crystal & symmetry & functional & mean imaginary dielectric constant ε₂ due to interband transitions at wavelengths of 800 to 2500 nm \\
\hline
VRu5Ga4 & P4/mmm & ML-DFT-r2SCAN & 24.1 \\
ordered Te$_{1.5}$Se$_{1.5}$Mo$_{2}$ & Amm2 & ML-DFT-r2SCAN & 8.8 \\
Hg$_{2}$CoO$_{4}$ & I4/mmm & ML-r2SCAN+U & 5.8 \\
ZnBiAs & P1 & ML-r2SCAN+rVV10 & 31.6 \\